Estimates, from a fitted model

Columns: ML-estimated band gap energy [eV]; ML-estimated incompressibility [GPa]
KLaGeSe4, 2.5 22
CrO4PdSc, 1.8 180
CaBiBrO2 (space group I4/mmm), 3.4 46
SrSnAu2S4, 1.9 30
BAsS4, 2.7 18
Cs2Sn(LiS2)2, 3.2 21
BaSc4NaPSe10, 1.4 47
Zn0.8Ni0.2I2O6, 3.4 31